A fitted model's guesses for materials that may not exist

W-Mo-Rh compound WMoRh (space group P4/nmm, No. 129) by ML-r²SCAN => plasma energy 5.53 eV
Sc-Co-Sn compound Sc₃Co₂Sn₃ (space group Cmcm, No. 63) by ML-r²SCAN => plasma energy 2.01 eV
SrYPdSe₃ (strontium yttrium palladium selenide) (space group Pnma, No. 62) by ML-r2SCAN+rVV10 => plasma energy 1.55 eV
Ti₃Se (titanium selenide) (space group I-4, No. 82) by ML-r²SCAN => plasma energy 1.32 eV
Pd-In-Al compound Pd₃InAl₂ (space group P4/mmm, No. 123) by ML-r²SCAN => plasma energy 7.08 eV
Ca-V-Al compound CaV₂Al₂₀ (space group P-4m2, No. 115) by ML-r²SCAN => plasma energy 2.81 eV
In₂Fe₂Rh₃B₄ (indium iron rhodium boride) (space group Fmmm, No. 69) by ML-r²SCAN => plasma energy 2.50 eV
Ti₅NiSb₂ (titanium nickel antimonide) (space group I4/mcm, No. 140) by ML-r²SCAN => plasma energy 2.19 eV
CaMg2Zn (space group Cmcm) by ML-r²SCAN => plasma energy 4.94 eV
Ca-Au-Ga compound Ca₃AuGa₃ (space group C2/m, No. 12) by ML-r²SCAN => plasma energy 3.22 eV
Ti6Se3ON2 (space group C2/m) by ML-r²SCAN => plasma energy 2.50 eV
PdSi (space group Pmmn) by ML-r2SCAN, from the Fermi surface => average plasma frequency 5.28 eV
In₄Ga₂Ag₈Sn₂Au₃ (space group I4/mmm, No. 139) by ML-r2SCAN, from the Fermi surface => average plasma frequency 6.25 eV
Y-Mg-Sn compound Y₂MgSn₂ (space group P4/mbm, No. 127) by ML-r²SCAN => plasma energy 2.56 eV
Sr-La-Ga compound SrLaGa₂ (space group P2₁/m, No. 11) by ML-r²SCAN => plasma energy 1.98 eV
Y-Mn-Ga compound Y₃Mn₂Ga₉ (space group Immm, No. 71) by ML-r²SCAN => plasma energy 2.57 eV
Ti7VFe5Mo7 (space group I41/a) by ML-r²SCAN => plasma energy 3.08 eV
Nb₃WS₈ (niobium tungsten sulfide) (space group R3m, No. 160) by ML-r2SCAN+rVV10 => plasma energy 1.57 eV
GdReB₄ (gadolinium rhenium boride) (space group Cmmm, No. 65) by ML-r²SCAN => plasma energy 2.93 eV
Zr2NbB6 (space group P6/mmm) by ML-r²SCAN => plasma energy 6.27 eV
La4S (space group Pm-3m) by ML-r2SCAN+rVV10 => plasma energy 3.78 eV
Sr₃Mn₂Ga₂Pd₄Ru (space group R-3m, No. 166) by ML-r²SCAN => plasma energy 2.65 eV
SrPd8Zn4 (space group I4/mmm) by ML-r²SCAN => plasma energy 4.32 eV
Y₆Zn₅As (yttrium zinc arsenide) (space group Cmmm, No. 65) by ML-r²SCAN => plasma energy 2.66 eV